In$_2$BaTe$_4$ [Cccm] by ML-r²SCAN+rVV10 → m$_e$* 0.3 m_0
junction between β-Al$_x$In$_{1-x}$GaO$_3$ (x = 0.75) and β-(Al$_x$Sc$_{1-x}$)$_2$O$_3$ (x = 0.375), (010) orientation, at the in-plane lattice constant of β-Lu$_2$O$_3$ by an ML model of a dielectric-dependent hybrid + SOC (remark: this method failed a lab check) → conduction band offset E$_c$(β-Al$_{0.75}$Sc$_{1.25}$O$_3$) − E$_c$(β-Al$_{0.75}$In$_{0.25}$GaO$_3$) 1.1 eV
Na$_2$Pu$_3$O$_{14}$Te$_2$ [P2$_1$/c] by ML-DFT-r2SCAN → m$_h$* 8 m_0
BaSb$_2$F$_{12}$ bilayer by ML-r²SCAN+rVV10 (remark: this method failed a lab check) → ideal work of separation 0.28 J/m²